Surrogate-model predictions

## monoclinic HfO2 (P21/c), Al on Hf's site next to interstitial Fe
surrogate HSE06 results
pairing energy (Al_Hf⁻ + Fe_i²⁺ → (Al_Hf-Fe_i)⁺, > 0 is attractive): 1.57 eV